compound; method; remark; result
junction between Al0.5625Ga0.4375As0.75P0.25 and Al0.375Ga0.625As0.1875P0.8125 (substrate: AlAs(001)); ML-HSE06+SOC; this method failed a lab check; conduction band offset ΔEc (positive if lower in Al0.5625Ga0.4375As0.75P0.25) -0.19 eV
junction between InGaP (93.75% In) and AlAsSb (62.5% Sb) (substrate: InP(110)); ML-HSE06+SOC; this method failed a lab check; conduction band offset ΔEc (positive if lower in In0.9375Ga0.0625P) 0.53 eV
Al0.625Ga0.375Sb/Zn0.0625Cd0.9375Se on GaSb(110); ML-HSE06+SOC; this method failed a lab check; conduction band offset ΔEc (positive if lower in Al0.625Ga0.375Sb) -1.19 eV
junction between InAlAs (56.25% In) and GaP (substrate: InP0.9375Sb0.0625(110)); ML-HSE06+SOC; this method failed a lab check; conduction band offset ΔEc (positive if lower in In0.5625Al0.4375As) -0.24 eV
junction between InAlN (37.5% In) and AlGaN (56.25% Al) (substrate: AlN(0001)); ML-HSE06+SOC; this method failed a lab check; conduction band offset ΔEc (positive if lower in In0.375Al0.625N) 1.21 eV
AlP0.4375Sb0.5625/In0.8125Ga0.1875P on InP(001); ML-HSE06+SOC; this method failed a lab check; conduction band offset ΔEc (positive if lower in AlP0.4375Sb0.5625) -0.37 eV
junction between In0.25Al0.375Ga0.375As and InGaP (81.25% In) (substrate: InP(001)); ML-HSE06+SOC; this method failed a lab check; conduction band offset ΔEc (positive if lower in In0.25Al0.375Ga0.375As) -0.11 eV
AlAs0.5625P0.4375/ZnSe on GaAs(001); ML-HSE06+SOC; this method failed a lab check; conduction band offset ΔEc (positive if lower in AlAs0.5625P0.4375) 0.07 eV